# Learned estimates of DFT results (not first-principles results)

compound, space group, case, functional, remark, result
BiMnO5P, P-1, -, ML-r²SCAN+U, -, K0 65 GPa
Ga10Ge25S65 glass, -, -, ML-HSE06, a learned potential made the glass, predicted gap without tail states 2.9 eV
amorphous Al39Nb24Ta21Zr16 oxide, -, -, ML-r²SCAN+rVV10, a learned potential made the glass, density 5.1 g/cm3
Ag3Ca4CsSbP, C2, -, ML-r²SCAN+rVV10, -, enthalpy of formation -0.6 eV per atom
Cs6Sr2SnGe3Pb3, C2/m, temperature: 300, ML-r2SCAN, -, "isotropic average of the lattice thermal conductivity tensor at room temperature without isotopic disorder (phonon Boltzmann equation, r2SCAN meta-GGA) 0.24 W/m·K"
Ti5O2, C2/c, "point defect v_O^{0}, O-rich limit", ML-r2SCAN, -, energy of formation 5.9 eV
TiSe2/single-layer GeS, -, -, ML-r²SCAN+rVV10 with HSE06 band edges, this method failed a lab check, Schottky barrier height for electrons 2.1 eV
GaMg2AgTe4, Pmn21, -, ML-evGW0, -, predicted bandgap 2.7 eV
NiB on a 3C-SiC(100) substrate, -, -, ML-r2SCAN, -, areal energy density of the interface 1.2 J/m2
Mg6ScCa5(001), Immm, -, an ML model of the study of adsorption in HSE06+D4 (starting from r²SCAN's structures), -, energy change on hydrogen adsorption using the HSE06 hybrid functional with Grimme's D4 dispersion -0.9 eV
Bi6O8S, C2/m, -, ML-r2SCAN, -, predicted bandgap 1.9 eV
SnCo2TlLa5, P3m1, -, ML-r2SCAN, -, predicted bandgap 0.0 eV
TiCa2S4(121), Pnma, from the bulk band edges, ML-r²SCAN+rVV10, -, VBM depth below vacuum 6.5 eV
HfFr2F6, R-3m, -, ML-r²SCAN+rVV10, -, shear modulus 11 GPa
Al3Ho2PrB2O12, C222, -, ML-r2SCAN, -, shear modulus 121 GPa
RhBiHgMg2S4, P-1, -, ML-r2SCAN, -, static k value 17